Machine-learning estimates, not calculations

ML-predicted r2SCAN+rVV10 run on Pt(100) covered by SrPd5(0001) finished: work of separation = 3.92 J/m^2
ML-predicted r2SCAN+rVV10 run on Immm Nb3B4(101) on Pm-3n V3Si(110) finished: work of separation = 5.48 J/m^2
ML-predicted r2SCAN+rVV10 run on P6/mmm HfB2(10-11) on Fd-3m LaRu2(110) finished: work of separation = 4.3 J/m^2
ML-predicted r2SCAN+rVV10 run on BaHCl(001) covered by Cu3Sn(001) (remark: this method failed a lab check: work of separation) finished: work of separation = 0.33 J/m^2
ML-predicted r2SCAN+rVV10 run on Pnnm PtGe2(010) on F-43m CdS(100) (remark: this method failed a lab check: work of separation) finished: work of separation = 0.99 J/m^2
ML-predicted r2SCAN+rVV10 run on film of CuZn(110) on WO3(001) (remark: this method failed a lab check: a work of adhesion's change between two substrates) finished: work of separation = 0.76 J/m^2
ML-predicted r2SCAN+rVV10 run on LaRu2(111) covered by LuIr2(111) finished: work of separation = 4.04 J/m^2
ML-predicted r2SCAN+rVV10 run on P-3m1 PtTe2(0001) on P63/mmc Ti2InN(0001) finished: work of separation = 2.46 J/m^2
ML-predicted r2SCAN+rVV10 run on MgPd(111) covered by cubic TaN(100) finished: work of separation = 1.98 J/m^2
ML-predicted r2SCAN+rVV10 run on film of Ni(111) on quartz-type SiO2(0001) (remark: this method failed a lab check: a work of adhesion's change between two substrates) finished: work of separation = 0.36 J/m^2
ML-predicted r2SCAN+rVV10 run on MoP2(010) covered by Zr2Ni(110) finished: work of separation = 3.98 J/m^2
ML-predicted r2SCAN+rVV10 run on Pm-3m TiIr3(110) on P63/mmc MnAs(10-10) finished: work of separation = 3.7 J/m^2
ML-predicted r2SCAN+rVV10 run on SrTiO3(100) covered by YIr2(111) (remark: this method failed a lab check: work of separation) finished: work of separation = 2.25 J/m^2
ML-predicted r2SCAN+rVV10 run on SiO2(001) (I-42d) covered by TiRe(100) (remark: this method failed a lab check: work of separation) finished: work of separation = 2.49 J/m^2
ML-predicted r2SCAN+rVV10 run on Cmcm Fe3Al2Si4(010) on Cmc21 K2S3(100) (remark: this method failed a lab check: work of separation) finished: work of separation = 1.91 J/m^2
ML-predicted r2SCAN+rVV10 run on K(110) covered by Zr2Ni(110) finished: work of separation = 0.93 J/m^2
ML-predicted r2SCAN+rVV10 run on ScVO4(110) covered by TeO2(101) finished: work of separation = 0.59 J/m^2
ML-predicted r2SCAN+rVV10 run on ZnCN2(110) covered by KI(110) finished: work of separation = 0.39 J/m^2
ML-predicted r2SCAN+rVV10 run on InPS4(100) covered by CrN(100) finished: work of separation = 0.5 J/m^2
ML-predicted r2SCAN+rVV10 run on Ti4O5(101) covered by MoSi2(110) finished: work of separation = 3.35 J/m^2
ML-predicted r2SCAN+rVV10 run on Fm-3m Co2MnSi(111) on Pm-3m PrMg(110) finished: work of separation = 3.22 J/m^2
ML-predicted r2SCAN+rVV10 run on Pb(111) covered by CoAl(111) finished: work of separation = 2.69 J/m^2
ML-predicted r2SCAN+rVV10 run on Fm-3m Pt(100) on P4/nmm TaMoN(001) finished: work of separation = 3.27 J/m^2
ML-predicted r2SCAN+rVV10 run on ZnP2(001) covered by Dy(10-10) (remark: this method failed a lab check: work of separation) finished: work of separation = 2.28 J/m^2